Machine-learning estimates, not calculations

{"compound": "fcc Pt(111) on hexagonal Zr₅Ge₃(0001)", "method": "ML-estimated r2SCAN+rVV10", "work of separation [J/m²]": 4.9}
{"compound": "tetragonal CoPt(100) on tetragonal Sn(100)", "method": "ML-estimated r2SCAN+rVV10", "work of separation [J/m²]": 3.3}
{"compound": "hexagonal SrCuAs(112̄0) on orthorhombic ZnSb(100)", "method": "ML-estimated r2SCAN+rVV10", "work of separation [J/m²]": 1.2}
{"compound": "MAX-phase Ti₂GaN(101̄0) on hexagonal MoSe₂(0001)", "method": "ML-estimated r2SCAN+rVV10", "remark": "this method failed a lab check: work of separation", "work of separation [J/m²]": 0.6}
{"compound": "Pm-3m SrTl(110) on P63/mmc Cd(0001)", "method": "ML-estimated r2SCAN+rVV10", "work of separation [J/m²]": 1.2}
{"compound": "cubic La₂O₃(110) on cubic TiCoSb(110)", "method": "ML-estimated r2SCAN+rVV10", "work of separation [J/m²]": 1.7}
{"compound": "orthorhombic Pd₃B(001) on C-type Pr₂O₃(110)", "method": "ML-estimated r2SCAN+rVV10", "remark": "this method failed a lab check: work of separation", "work of separation [J/m²]": 1.6}
{"compound": "Sr(001)/BeO(112̄0) interface", "method": "ML-estimated r2SCAN+rVV10", "remark": "this method failed a lab check: a work of adhesion's change between two substrates", "work of separation [J/m²]": 0.5}
{"compound": "Rh(111) on CeO2(110) (fluorite structure)", "method": "ML-estimated r2SCAN+rVV10", "remark": "this method failed a lab check: a work of adhesion's change between two substrates", "work of separation [J/m²]": 1.6}
{"compound": "fcc Pd(100) on tetragonal V₈N(100)", "method": "ML-estimated r2SCAN+rVV10", "work of separation [J/m²]": 5.3}
{"compound": "rhombohedral Bi₃Se₄(0001) on L12 CuAu₃(111)", "method": "ML-estimated r2SCAN+rVV10", "work of separation [J/m²]": 0.7}
{"compound": "hexagonal MgTe(101̄0) on TiO₂(110) [P4₂/mnm]", "method": "ML-estimated r2SCAN+rVV10", "work of separation [J/m²]": 0.6}
{"compound": "orthorhombic CuTe(001) on hexagonal Zr₅Si₃(101̄0)", "method": "ML-estimated r2SCAN+rVV10", "work of separation [J/m²]": 2.1}
{"compound": "hcp Os(101̄1) on MoSi2-type TaNi₂(001)", "method": "ML-estimated r2SCAN+rVV10", "work of separation [J/m²]": 5.4}
{"compound": "C15 ScNi₂(110) on orthorhombic Co₂Si(100)", "method": "ML-estimated r2SCAN+rVV10", "work of separation [J/m²]": 4.9}
{"compound": "fcc Ag(111) on trigonal Te(101̄0)", "method": "ML-estimated r2SCAN+rVV10", "remark": "this method failed a lab check: work of separation", "work of separation [J/m²]": 0.9}
{"compound": "hexagonal Tm(101̄0) on CsCl-type HoHg(100)", "method": "ML-estimated r2SCAN+rVV10", "work of separation [J/m²]": 2.6}
{"compound": "cubic PbS(110) on cubic MgAl₂O₄(110)", "method": "ML-estimated r2SCAN+rVV10", "work of separation [J/m²]": 0.9}
{"compound": "trigonal IrGe₄(101̄1) on tetragonal SnO₂(100)", "method": "ML-estimated r2SCAN+rVV10", "remark": "this method failed a lab check: work of separation", "work of separation [J/m²]": 1.2}
{"compound": "orthorhombic PtSi(101) on hexagonal Ta₃AlC₂(0001)", "method": "ML-estimated r2SCAN+rVV10", "work of separation [J/m²]": 4.2}
{"compound": "L12 HfIr₃(111) on cubic VN(100)", "method": "ML-estimated r2SCAN+rVV10", "work of separation [J/m²]": 3}
{"compound": "β-W(110) on C15 ScNi₂(100)", "method": "ML-estimated r2SCAN+rVV10", "work of separation [J/m²]": 4.7}
{"compound": "rhombohedral MoS₂(0001) on γ-AgI(100)", "method": "ML-estimated r2SCAN+rVV10", "work of separation [J/m²]": 0.3}
{"compound": "fcc Pd(100) on orthorhombic Ta₅B₆(111)", "method": "ML-estimated r2SCAN+rVV10", "work of separation [J/m²]": 4.4}